FeWBC(111) surface [Cmcm] by ML-DFT-r2SCAN → surface energy 2.09 J/m2
Sr8SiGeC7 [C2/m], (001) surface by ML-DFT-r2SCAN → surface energy 0.50 J/m2
GaIn3N4(013) surface [Pm] by ML-r2SCAN+rVV10 → surface energy 1.74 J/m2
LiBi(010) surface [P2_1/m] by ML-RPBE → surface energy 0.18 J/m2
Mo4Si3Se [P-6m2], (11-20) surface by ML-DFT-r2SCAN → surface energy 1.81 J/m2
Zn3RhBa(112) surface [Cmcm] by ML-DFT-r2SCAN → surface energy 0.77 J/m2
Zr31Nb3Ga6S24N [Cmcm], (010) surface by ML-DFT-r2SCAN → surface energy 0.91 J/m2
Hg(OH)F(100) surface [P2_12_12_1] by ML-DFT-r2SCAN → surface energy 0.34 J/m2
Zn3Ge2Ta2O12(100) surface [Pn-3] by ML-r2SCAN+U → surface energy 1.34 J/m2
Fe4C(001) surface [Cmmm] by ML-DFT-r2SCAN → surface energy 2.27 J/m2
Cu2Al2TeS3 [C2], (001) surface by ML-DFT-r2SCAN → surface energy 0.46 J/m2
Tl2CdSiTe4 [I-42m], (102) surface by ML-r2SCAN+rVV10 → surface energy 0.34 J/m2
Pt9AuSn2 [P4/mmm], (001) surface by ML-DFT-r2SCAN → surface energy 1.48 J/m2
Mn2Cu2Al(011) surface [Immm] by ML-DFT-r2SCAN → surface energy 1.70 J/m2
GeSiB5(100) surface [C2] by ML-r2SCAN+rVV10 → surface energy 2.46 J/m2
Ag2CaSnSe2S2 [Pc], (011) surface by ML-r2SCAN+rVV10 → surface energy 0.44 J/m2